ML estimates for materials that may not exist (not first-principles results)

Crystal & Space group & Case & Method & Heat of solution from its element [eV] \\
\hline
hexagonal Zr & P6$_{3}$/mmc & dilute Ag impurity & ML-DFT-r2SCAN & 0.29 \\
fcc Au & - & dilute Mn impurity & ML-DFT-r2SCAN & -0.88 \\